Machine-learning estimates, not calculations

CrO₂ (101)/MgAu (110) stack
functional: ML-predicted r2SCAN+rVV10
work of separation: 2.32 J/m²

Cu₃Au (100)/LaS (100) stack
functional: ML-predicted r2SCAN+rVV10
work of separation: 1.76 J/m²

P-3m1 Ni2In3(01-11) on R-3m CuGaO2(01-12)
functional: ML-predicted r2SCAN+rVV10
remark: this method failed a lab check: work of separation
work of separation: 0.9 J/m²

TaS₂ (0001)/TaB₂ (101̄1) stack
functional: ML-predicted r2SCAN+rVV10
work of separation: 1.22 J/m²

I41/amd YSi2(103) on P63/mmc Zr(10-10)
functional: ML-predicted r2SCAN+rVV10
work of separation: 2.99 J/m²

Pt₂Si (100)/PdSe₂ (001) stack
functional: ML-predicted r2SCAN+rVV10
remark: this method failed a lab check: work of separation
work of separation: 1.06 J/m²

Mo₂N (001)/RuIn₃ (001) stack
functional: ML-predicted r2SCAN+rVV10
remark: this method failed a lab check: work of separation
work of separation: 2.21 J/m²

RuTe₂ (100)/Ag₂SiS₃ (001) stack
functional: ML-predicted r2SCAN+rVV10
work of separation: 0.71 J/m²

Os (0001) bonded to SrHfO₃ (001)
functional: ML-predicted r2SCAN+rVV10
remark: this method failed a lab check: a work of adhesion's change between two substrates
work of separation: 1.47 J/m²

Fe (110) bonded to VN (110)
functional: ML-predicted r2SCAN+rVV10
remark: this method has passed no lab check, and failed one on pairs that react
work of separation: 4.24 J/m²

Ta₂C (0001)/TlBiS₂ (0001) stack
functional: ML-predicted r2SCAN+rVV10
remark: this method failed a lab check: work of separation
work of separation: 0.84 J/m²

P63/mcm Ti5Si3(10-10) on Pnma Ru2Si(010)
functional: ML-predicted r2SCAN+rVV10
work of separation: 5.2 J/m²

HfSiS (001)/Ca₂Si (001) stack
functional: ML-predicted r2SCAN+rVV10
remark: this method failed a lab check: work of separation
work of separation: 0.79 J/m²

Sr₂Sn (001)/B₆O (101̄1) stack
functional: ML-predicted r2SCAN+rVV10
work of separation: 2.12 J/m²

SiTe₂ (011̄1)/Li₂Se (111) stack
functional: ML-predicted r2SCAN+rVV10
remark: this method failed a lab check: work of separation
work of separation: 0.22 J/m²

Pt (100)/AgScO₂ (0001) stack
functional: ML-predicted r2SCAN+rVV10
remark: this method failed a lab check: work of separation
work of separation: 2.16 J/m²